# Estimates from a network trained on simulations for possibly hypothetical materials (not first-principles results)

At the ML-r2SCAN+rVV10 level, AuAt3 (C2/m) shows an electron effective mass m* of 0.46 m_e.